Properties predicted by machine learning for possibly hypothetical materials

At the ML-r²SCAN level, FrTlZn₂Br₈ (P2₁3, #198) shows a r2SCAN band gap without spin-orbit coupling of 1.56 eV.

According to ML-r²SCAN, Ca2B5O9Br (Pnn2) has a r2SCAN band gap without spin-orbit coupling of 5.93 eV.

According to ML-r²SCAN, La₃ThO₆I (Cmcm, #63) has a r2SCAN band gap without spin-orbit coupling of 3.96 eV.

According to ML-r²SCAN, C₃H₁₀I₃NO₃Pb (C2, #5) has a r2SCAN band gap without spin-orbit coupling of 2.50 eV.

According to ML-r²SCAN, Sr₂Ca₂SbPO (I4mm, #107) has a r2SCAN band gap without spin-orbit coupling of 1.26 eV.

According to ML-r²SCAN, SrIn₂Se₄ (P3̄1m, #162) has a r2SCAN band gap without spin-orbit coupling of 1.31 eV.

At the ML-r²SCAN level, Na₄Sc₃TmS₈ (R3̄m, #166) (remark: 4f levels left out) shows a r2SCAN band gap without spin-orbit coupling of 2.08 eV.

At the ML-r²SCAN level, C14H13S5OZn (P-1) shows a r2SCAN band gap without spin-orbit coupling of 1.79 eV.

According to ML-r²SCAN, CsGaBiH (P3m1, #156) has a r2SCAN band gap without spin-orbit coupling of 0.34 eV.

According to ML-r²SCAN, AcAlMoO₆ (P312, #149) has a r2SCAN band gap without spin-orbit coupling of 2.44 eV.

At the ML-r²SCAN level, C₁₄H₁₀BrNS (P1̄, #2) shows a r2SCAN band gap without spin-orbit coupling of 2.87 eV.

At the ML-r²SCAN level, AlCd₂In₃Se₈ (I4̄2m, #121) shows a r2SCAN band gap without spin-orbit coupling of 1.39 eV.

At the ML-r²SCAN level, barium metaphosphate (P2₁/c, #14) shows a r2SCAN band gap without spin-orbit coupling of 6.35 eV.

According to ML-r²SCAN, C₁₄H₃₄N₁₂O₁₂Se₄ (P1̄, #2) has a r2SCAN band gap without spin-orbit coupling of 3.61 eV.

At the ML-r²SCAN level, Rb₂La₂ThO₆ (C2/m, #12) shows a r2SCAN band gap without spin-orbit coupling of 4.11 eV.

According to ML-r²SCAN, Pd₂MoO₅ (P1̄, #2) has a r2SCAN band gap without spin-orbit coupling of 0.47 eV.

According to ML-r²SCAN, KRbAgRhCl6 (P-3m1) has a r2SCAN band gap without spin-orbit coupling of 1.72 eV.

According to ML-r²SCAN, Pb2LaSbO6 (Fm-3m) has a r2SCAN band gap without spin-orbit coupling of 3.00 eV.

At the ML-r²SCAN level, C10H11CrNO2 (P21/m) shows a r2SCAN band gap without spin-orbit coupling of 3.21 eV.

According to ML-r²SCAN, Ta₃V₇O₂₅ (P4/n, #85) has a r2SCAN band gap without spin-orbit coupling of 1.86 eV.

At the ML-r²SCAN level, Cs₂AgAlBr₆ (P3̄m1, #164) shows a r2SCAN band gap without spin-orbit coupling of 2.84 eV.

At the ML-r²SCAN level, LiAgTe₄P₂H₄ (P2, #3) shows a r2SCAN band gap without spin-orbit coupling of 1.02 eV.

At the ML-r²SCAN level, Cu3ZnTe4 (P-43m) shows a r2SCAN band gap without spin-orbit coupling of 0.30 eV.

At the ML-r²SCAN level, BaAgB₃S₆ (Cc, #9) shows a r2SCAN band gap without spin-orbit coupling of 2.59 eV.